# Neural-network predictions for possibly hypothetical materials (not simulated directly)

Crystal, Method, Remark, W_sep [J m-2]
Fm-3m Na2O(110) on top of Fm-3m Ir(100), ML-r²SCAN+rVV10, this method failed a lab check, 2.01
I4/mmm Hf3Te2(001) on F-43m ZnS(100), ML-r²SCAN+rVV10, this method failed a lab check, 0.36
Imm2 Cu2SnTe3(010) on P-3m1 NiTe2(0001), ML-r²SCAN+rVV10, this method failed a lab check, 0.40
I-42d CuGaTe2(110) on top of Pm-3m Ni3Si(100), ML-r²SCAN+rVV10, this method failed a lab check, 2.52